Estimates, from a fitted model

ML-estimated IP [electronvolts]
Ca3IrO5 | 4.3
KTa0.8Nb0.2O3 | 5.8
MoBr2.9Cl0.1 | 6.4
SrTi0.99Sn0.01O3 | 7.1
LaO2 | 5.2
B2Te3 [Pnma, No. 62] | 5.2
SrKAs [P6_3/mmc, No. 194] | 3.0
GeCl2 | 7.2
CCs6NSnBr3 | 3.5
As0.02P0.98 | 5.3
MnI [F-43m, No. 216] | 5.8
BaPtO3 (barium platinate) | 5.3
Fe2Li3Se4 | 5.2
Ag2Y2TeSe3 | 5.8
Hg2H6C6ClN9 | 7.8
InH5CI3N2 | 5.7
Ge2SeO | 5.5
ZrS0.81Se1.19 | 6.5
SnBr3Cl | 7.9
RuSe0.285S1.615 | 5.4
Rb2AgBi(ICl2)2 | 6.4
SrMg2As2 | 4.4
K2SiP2 | 3.2
Na2CsP | 2.0